Estimated by a model fitted to DFT

| Compound | System | Functional | Remark | Transition level for +4/+3 relative to the VBM [eV] |
|---|---|---|---|---|
| α-Al2O3 | Nb on the Al site paired with a W atom occupying an Al site | estimated HSE06 | shallow levels aren't counted | 2.48 |